Estimates for ideal, clean interfaces

Sn(100)/CuPN2(110) interface
functional: ML-predicted r²SCAN+rVV10
remark: this method failed a lab check: work of separation
work of separation: 1.2 J m-2

NbIr3(100)/YPt2(110) interface
functional: ML-predicted r²SCAN+rVV10
work of separation: 4.2 J m-2

Ni(111)/LaTe(100) interface
functional: ML-predicted r²SCAN+rVV10
work of separation: 2.3 J m-2